Approximate values from a learned model for real and hypothetical materials.

At the ML-r2SCAN with HSE06 band edges level, Nb₃In deposited on α-Ga₂O₃(0001) (remark: this method failed a lab check) shows an n-type SBH of 0.6 eV.
At the ML-HSE06 level, LiTlSe₂ (I-42d, #122) shows a predicted bandgap of 1.6 eV.
According to ML-r2SCAN+rVV10 with HSE06 band edges, FeBO₃(10-11) grown on Ca₄Bi₂O(001) has a valence-band offset (FeBO₃ minus Ca₄Bi₂O) of -3.6 eV.
At the ML-HSE06 level, F at the S position in Nb₂PS₁₀ (P2₁2₁2, #18) (remark: further charges may be stable) shows a trap level Et − Ev (+/0) of 0.5 eV.